Surrogate-model predictions

Within ML-HSE06, Ga on Si's site next to Sc on C's site in 4H-SiC (P63mc) (remark: shallow levels aren't counted) is found to have a -1/-2 level, VBM-referenced of 2.68 eV.
Na_B + V_B complex with charge -1 in BAs (F-43m) (zinc-blende) was studied in ML-predicted r2SCAN, where its energy barrier for diffusion (excluding formation) equals 3.49 eV.
Within ML-HSE06, Ge on Ga's site next to Te on Sb's site in zinc-blende GaSb is found to have a binding energy for E_F pinned at mid-gap of -0.35 eV.
Hf substituting for Mg next to Li at a Mg site in rock-salt MgO was studied in surrogate HSE06 (remark: shallow levels aren't counted), where its 0/-1 charge-state transition energy above the VBM equals 6.17 eV.
A single K interstitial next to substitutional Zn on the Al site in wurtzite AlN (P63mc) was studied in surrogate HSE06 (remark: shallow levels aren't counted), where its location of ε(+1/0) above the valence band edge equals 0.39 eV.
Ca_int(+2) in InGaZnO4 (ordered crystalline) was studied in ML-r2SCAN, where its migration enthalpy equals 1.18 eV.
A single Ta atom replacing Hf and the Mg-on-Zr substitution side by side in HfZrO4 (Pc) (an ordered alloy) was studied in surrogate HSE06, where its defect-pair binding energy for Mg_Zr(-2) + Ta_Hf(-3) → Mg_Zr–Ta_Hf(-5) equals -0.63 eV.
A complex of S on the O sublattice and Ta on the Sn sublattice at nearest-neighbour separation in rutile SnO2 (P42/mnm) was studied in ML-predicted HSE06, where its binding energy evaluated at the conduction band's bottom equals -0.14 eV.
Interstitial N atoms in charge state -3 in GeO2 (P42/mnm) (rutile) was studied in ML-r2SCAN, where its rate-limiting migration barrier equals 1.73 eV.
Within ML-HSE06, an extra, interstitial Fe atom beside N replacing a Se atom in 2H-WSe2 is found to have a binding energy (positive if they attract) (N_Se(-1) + Fe_i(+1) → N_Se–Fe_i(0)) of 0.76 eV.
The Be_Al-Y_Al complex in α-Al2O3 was studied in ML-HSE06, where its neutral binding energy equals 0.51 eV.
The N_Ge-C_i pair in diamond-cubic Ge (Fd-3m) was studied in surrogate HSE06, where its energy lowering upon pairing, N_Ge(-1) + C_i(0) → N_Ge–C_i(-1) equals 2.57 eV.
The S_Si-Mn_i complex in diamond cubic Si was studied in estimated HSE06, where its binding energy associated with S_Si(+1) + Mn_i(+1) → S_Si–Mn_i(+2) equals 0.78 eV.
Within ML-predicted HSE06, a complex of Li in place of one Si atom and an extra, interstitial F atom in α-quartz SiO2 is found to have a stabilization energy of the pair in Li_Si(-1) + F_i(-1) → Li_Si–F_i(-2) of 0.83 eV.
Interstitial S atoms carrying total charge +2 in SiGe (ordered zinc-blende) was studied in estimated r2SCAN, where its migration barrier equals 1.38 eV.
The Nb_Zr-Ti_Zr complex in monoclinic ZrO2 was studied in ML-HSE06 (remark: shallow levels aren't counted), where its transition level above valence band (+1/0) equals 3.52 eV.